InP(001)–AuCu₃ interface by ML-r²SCAN with HSE06 band edges (remark: this method failed a lab check) -> electron barrier height 0.4 eV
CsRb₅Te₃ in Pnma by ML-DFT (r2SCAN) -> shear modulus G 6 GPa
P3̄m1 Mg₃Sb₂(0001)/P6₃/mmc MoSe₂(0001), coincidence cell 2 by ML-r²SCAN+rVV10 (remark: this method failed a lab check) -> work of separation W_sep 0.4 J/m2
Tl(0001) on a NbB(010) substrate by ML-r²SCAN+rVV10 (remark: this method failed a lab check) -> work of separation W_sep 2.2 J/m2
crystalline SiZr on amorphous HfO2 with 4.5 O/nm² between them by ML-DFT (r2SCAN) (remark: a learned potential made the glass; this method failed a lab check) -> effective workfunction Φ_eff 3.7 eV
I4/m Nb₄N₅(001)/P3̄m1 CaMg₂N₂(101̄1) by ML-r²SCAN+rVV10 (remark: this method failed a lab check) -> work of separation W_sep 1.7 J/m2
BePd on ZnO(000-1) by ML-DFT (r2SCAN) -> interface energy per unit area -1.8 J/m2
Sr₄BiSbO in I4mm by ML-r²SCAN+rVV10 -> E_form -1.8 eV/atom
Sr3Ga3SbSi2O14 in P321, V on Sb's site by ML-r²SCAN with HSE06 band edges (remark: further charges may be stable) -> (+1/0) level relative to the valence band maximum 1.3 eV
tetragonal magnesium orthotitanate, (110)-oriented surface, from the bulk band edges by ML-DFT (r2SCAN) -> IP 6.5 eV
InSb₀.₁₈₇₅P₀.₈₁₂₅/InP, strained to InP (001) by ML-HSE06 + spin-orbit coupling (remark: this method failed a lab check) -> band offset VBM(first layer) − VBM(second layer) 0.5 eV
Ca₂In₂Se₅ in P3̄m1 by ML-rev-vdW-DF2 -> estimated band gap 0.2 eV
NaCuHfS3 in Cmcm, Al on Hf's site by ML-r²SCAN with HSE06 band edges (remark: further charges may be stable) -> (0/-1) level relative to the valence band maximum 0.1 eV
ZnGeN2 in Pna21, Zn on Ge's site by ML-hybrid DFT (HSE06) (remark: further charges may be stable) -> (0/-1) level relative to the valence band maximum 0.8 eV
melt-quenched amorphous phosphorus hafnium oxide (P₀.₅₄Hf₀.₄₆O₂.₂₇) by ML-r²SCAN+rVV10 (remark: a learned potential made the glass) -> mass density 5.0 g cm⁻³
Si2Sn2TePd in I4/mmm, (001) surface by ML-r²SCAN+rVV10 -> E_vac − E_F 4.5 eV
Hf₂PtGa in P6₃/mmc, (0001)-oriented surface by ML-RPBE -> adsorption energy of OH calculated with the RPBE functional -2.3 eV
Ba₃CaTi₂O₉ in Amm2 by ML-hybrid DFT (HSE06) -> estimated band gap 3.6 eV
melt-quenched amorphous AlSiON (23.8 at.% Al, 15.2 at.% Si, 50.6 at.% O and 10.4 at.% N) by ML-hybrid DFT (HSE06) (remark: a learned potential made the glass) -> estimated bandgap with tail states 4.6 eV
F-43m InAs(110) on Fd-3m Mg2GeO4(110) by ML-r²SCAN+rVV10 with HSE06 band edges -> band offset VBM(film) − VBM(substrate) 3.0 eV
La₂SnO₅ in Pccn, (110)-oriented surface, from the bulk band edges by ML-DFT (r2SCAN) -> IP 5.6 eV
Ca₁₃Zn₃Te₁₄Se₂ in Cmmm by ML-r²SCAN and r²SCAN+rVV10 -> static ε_r 12
Ge₈Te₇Se in R3m, neutral vacancy on the Te sublattice (V_Te), Te-rich by ML-r²SCAN+rVV10 -> formation enthalpy 2.0 eV
C2/m Hf₂Te(100) contact to P6₃/m Si₃N₄(101̄0) by ML-r²SCAN+rVV10 with HSE06 band edges (remark: this method failed a lab check) -> electron barrier height 3.3 eV